Learned estimates of DFT results for possibly hypothetical materials:

With ML-r²SCAN+rVV10 with HSE06 band edges, we obtain for the cubic FeNi₃ (111)/cubic Li₂Se (111) interface, coincidence cell 2 (remark: this method failed a lab check) a φ_Bn of 1.3 eV.
With ML-r²SCAN+rVV10 with HSE06 band edges, we obtain for the L12 NbIr₃ (111)/orthorhombic RuSb₂ (010) interface, coincidence cell 2 (remark: this method failed a lab check) a φ_Bn of -0.1 eV.
Calculations on P-6m2 NbN(10-10) on R-3c GaF3(11-20), fit 3 with ML-r²SCAN+rVV10 with HSE06 band edges (remark: this method failed a lab check) yield a φ_Bn of 2.1 eV.
With ML-r²SCAN+rVV10 with HSE06 band edges, we obtain for the orthorhombic FeAl₃Si₂ (001)/tetragonal LaOCl (001) interface (remark: this method failed a lab check) a φ_Bn of 1.3 eV.
With ML-r²SCAN+rVV10 with HSE06 band edges, we obtain for P63/mmc AlTi4N3(0001) on Fm-3m HfO2(110) (remark: this method failed a lab check) a φ_Bn of 0.8 eV.
With ML-r²SCAN+rVV10 with HSE06 band edges, we obtain for the CuAl2-type FeSn₂ (110)/hexagonal MoS₂ (0001) interface (remark: this method failed a lab check) a φ_Bn of 0.5 eV.
With ML-r²SCAN+rVV10 with HSE06 band edges, we obtain for the fcc Cu (111)/tetragonal CuInSe₂ (101) interface (remark: this method failed a lab check) a φ_Bn of 0.0 eV.
With ML-r²SCAN+rVV10 with HSE06 band edges, we obtain for the tetragonal CoPt (101)/h-YInO₃ (11-20) interface (remark: this method failed a lab check) a φ_Bn of 0.6 eV.
With ML-r²SCAN+rVV10 with HSE06 band edges, we obtain for the CsCl-type ThTe (110)/tetragonal Cu₂ZnSnSe₄ (100) interface (remark: this method failed a lab check) a φ_Bn of 0.0 eV.
Calculations on Pm-3m YPd3(111) on R-3c Ga2O3(01-12), fit 2 with ML-r²SCAN+rVV10 with HSE06 band edges (remark: this method failed a lab check) yield a φ_Bn of 0.9 eV.
With ML-r²SCAN+rVV10 with HSE06 band edges, we obtain for P42/mnm IrO2(110) on R3m InSe(0001) (remark: this method failed a lab check) a φ_Bn of 0.6 eV.
Calculations on the orthorhombic Co₂Si (001)/orthorhombic Ca₃GeO (121) interface with ML-r²SCAN+rVV10 with HSE06 band edges (remark: this method failed a lab check) yield a φ_Bn of 0.9 eV.
Calculations on the marcasite-type CuSe₂ (010)/orthorhombic CsCuO (110) interface with ML-r²SCAN+rVV10 with HSE06 band edges (remark: this method failed a lab check) yield a φ_Bn of 1.6 eV.
With ML-r²SCAN+rVV10 with HSE06 band edges, we obtain for the cubic Ca (111)/hexagonal CuScO₂ (10-10) interface (remark: this method failed a lab check) a φ_Bn of 1.2 eV.
With ML-r²SCAN+rVV10 with HSE06 band edges, we obtain for the tetragonal Nb₄O₅ (100)/cubic SrO (100) interface (remark: this method failed a lab check) a φ_Bn of 1.2 eV.
Calculations on P6/mmm VB2(10-11) on R-3m Bi2Te3(0001) with ML-r²SCAN+rVV10 with HSE06 band edges (remark: this method failed a lab check) yield a φ_Bn of -0.8 eV.